Predictions of a model fitted to DFT for possibly hypothetical materials (not first-principles results)

[ML-r2SCAN+rVV10] Au(111) on a Ta2C(01−11) substrate (remark: this method failed a lab check): work of separation = 3.04 J/m²
[ML-r2SCAN+rVV10] Ru(0001) on a Si-terminated W5Si3(110) substrate (remark: this method failed a lab check): work of separation = 4.42 J/m²
[ML-r2SCAN+rVV10] Cu(111) on Al2SiO5(101) (andalusite structure) (remark: this method failed a lab check): work of separation = 0.71 J/m²
[ML-r2SCAN+rVV10] Al3Sc(111) on W-ended W2B(001) (CuAl2 structure) (remark: this method failed a lab check): work of separation = 4.15 J/m²